Neural-network predictions for real and hypothetical materials (not first-principles results)

Within ML-HSE06, iodine incorporated on the selenium sublattice in HgRh2Se4 (No. 227) (remark: further charges may be stable) is found to have a transition level below conduction band (+1/0) of 0.0 eV.

CaTa2F12 (No. 148) was studied in ML-r²SCAN+rVV10, where its volume equals 15 Å³/atom.